a-Sr21Ge20Se59
functional: ML-r²SCAN
remark: a learned potential made the glass
zero-frequency dielectric constant: 12

B2O3 (01−11)–RuAl (110) interface
functional: ML-r²SCAN+rVV10 with HSE06 band edges
n-type SBH: 3.3 eV